crystal, functional, remark, Φ_Bn [eV]
film of Cu2SnTe3(010) (Imm2) on yttrium fluorosulfide (0001) (P63/mmc), ML-r²SCAN+rVV10 with HSE06 band edges, this method failed a lab check, 1.32
film of ditungsten boride (001) (I4/mcm) on CaAgP(10-10) (P-62m), ML-r²SCAN+rVV10 with HSE06 band edges, this method failed a lab check, -0.16
"film of palladium monotelluride (0001) (P63/mmc) on barium trisulfide (001) (P-421m), lattice match 3", ML-r²SCAN+rVV10 with HSE06 band edges, this method failed a lab check, 0.87
film of hafnium nitride (100) (Fm-3m) on BiAlO3(11-20) (R3c), ML-r²SCAN+rVV10 with HSE06 band edges, this method failed a lab check, 0.54
film of niobium diantimonide (20-1) (C2/m) on CaCdOS(010) (Cmcm), ML-r²SCAN+rVV10 with HSE06 band edges, this method failed a lab check, 0.84
film of cobalt monosilicide (100) (P213) on Y3TaO7(110) (C2221), ML-r²SCAN+rVV10 with HSE06 band edges, this method failed a lab check, 1.41
P4/mmm MnPt(110) on Pbcm CaNb2O4(100), ML-r²SCAN+rVV10 with HSE06 band edges, this method failed a lab check, 1.81
film of hafnium(0001) (P63/mmc) on 4H silicon carbide (11-20), ML-r²SCAN+rVV10 with HSE06 band edges, this method failed a lab check, 1.39
C2/m Ni3Sn4(001) on Fm-3m Na2Te(111), ML-r²SCAN+rVV10 with HSE06 band edges, this method failed a lab check, 0.96
film of titanium disilicide (021) (Cmcm) on lanthanum oxytelluride (103) (I4/mmm), ML-r²SCAN+rVV10 with HSE06 band edges, this method failed a lab check, 1.45
film of BaNbO3(100) (Pm-3m) on magnesium stannide (110) (Fm-3m), ML-r²SCAN+rVV10 with HSE06 band edges, this method failed a lab check, 0.16
film of rhodium(110) (Fm-3m) on aluminum carbide (0001) (R-3m), ML-r²SCAN+rVV10 with HSE06 band edges, this method failed a lab check, 0.94
film of Pt2Ge(10-10) (P-62m) on platinum diarsenide (100) (Pa-3), ML-r²SCAN+rVV10 with HSE06 band edges, this method failed a lab check, 0.30
film of PdCu3(100) (Pm-3m) on tristrontium silicate (110) (P4/ncc), ML-r²SCAN+rVV10 with HSE06 band edges, this method failed a lab check, 3.44
film of LuMg(110) (Pm-3m) on iridium triarsenide (110) (Im-3), ML-r²SCAN+rVV10 with HSE06 band edges, this method failed a lab check, 0.99
film of rhenium(0001) (P63/mmc) on thallium bromide (110) (Pm-3m), ML-r²SCAN+rVV10 with HSE06 band edges, this method failed a lab check, -0.09